Compound, Space group, System, Theory, Remark, Result
Ti3Ta2N2, "R-3m, rhombohedral", -, ML-DFT-r2SCAN, -, shear modulus G 99 GPa
GaAsP (81.25% P)/In0.0625Al0.9375As0.9375P0.0625 (substrate: In0.3125Al0.6875P(001)), -, -, ML-HSE06 + spin-orbit coupling, this method failed a lab check, valence band discontinuity ΔE_v (positive if higher in GaAs0.1875P0.8125) 0.20 eV
ThIrC2(10-14), "R-3m, rhombohedral", -, ML-DFT-r2SCAN, -, energy of adsorption of OH (r²SCAN meta-GGA) -1.39 eV
Ti2Cu2Ga, Immm, (103) surface, ML-RPBE, -, DFT-RPBE OH adsorption energy -1.48 eV
NiSi2(110)/single-layer PdSe2, -, -, ML-r2SCAN+rVV10 with HSE06 band edges, this method failed a lab check, φ_Bn 0.96 eV
C2/m CuAl(10-1) on P212121 BeO2H2(101), -, -, ML-r2SCAN+rVV10, this method failed a lab check, work of separation 0.73 J m-2
Be2Cu4SiGeTe4S4, "I-4, tetragonal", -, ML-DFT-r2SCAN, without LO-TO splitting, highest-frequency Γ mode without LO–TO splitting 525 cm⁻¹
CaFe4O5, C2, (100) surface, ML-r2SCAN+U, -, E_surf 0.72 J m-2
bismuth trisulfide(0001), "P-3m1, trigonal", -, ML-DFT-r2SCAN, -, hydrogen adsorption energy calculated with the r²SCAN functional 1.06 eV
Ag5AlS4, P-421m, -, ML-r2SCAN+rVV10, -, estimated band gap 0.79 eV
Ba2SrCu2ZnO6, "P4/mmm, tetragonal", -, ML-DFT-r2SCAN, without LO-TO splitting, highest-frequency Γ mode without LO–TO splitting 660 cm⁻¹
monolayer h-BN on Fe(110), -, -, ML-r2SCAN+rVV10 with HSE06 band edges, this method failed a lab check, φ_Bn 2.20 eV
"AuGa on Si(001), with segregated As", -, -, ML-r2SCAN with HSE06 band edges, this method failed a lab check, φ_Bn 0.47 eV
Cs2Ca3Si3O10, "P-1, triclinic", -, ML-DFT-r2SCAN, without LO-TO splitting, highest-frequency Γ mode without LO–TO splitting 1043 cm⁻¹
Ti3SiC2(10-12) deposited on BaHI(001), -, -, ML-r2SCAN+rVV10, this method failed a lab check, work of separation 0.51 J m-2
Ta3SbS3(21-31), "P6_3/m, hexagonal", -, ML-r2SCAN+rVV10, -, vacuum work function 4.55 eV
platinum, -, dilute Sb impurity, ML-DFT-r2SCAN, -, dissolution energy from the elemental solute -0.57 eV
"P63/mcm Hf5Al3N(0001) on P63mc GaN(0001)A, fit 2", -, -, ML-r2SCAN+rVV10 with HSE06 band edges, this method failed a lab check, φ_Bn 0.99 eV
amorphous aluminum oxynitride (N/(N+O) = 0.23), -, -, ML-r2SCAN+rVV10, a learned potential made the glass, formation energy per atom (E_form) -2.75 eV atom⁻¹
PrHoCa2Sn2(001), "I4mm, tetragonal", -, ML-RPBE, -, RPBE-calculated nitrogen adsorption energy ΔE_N* -0.44 eV
CsLaS2(10-14), "R-3m, rhombohedral", -, ML-r2SCAN+rVV10, -, E_surf 0.44 J m-2
N16H28O2S2Si4, "P-1, triclinic", -, ML-r2SCAN+rVV10, -, hole effective mass 9.8 m_0
rubidium iron tetrafluoride, "P2_1/m, monoclinic", -, "ML-r2SCAN+U, with HSE06's ε∞", -, static dielectric constant ε_0 7.5
Cr solute in hcp Co at 500 K, -, -, ML-DFT-r2SCAN, -, ΔG_seg at grain boundaries -0.18 eV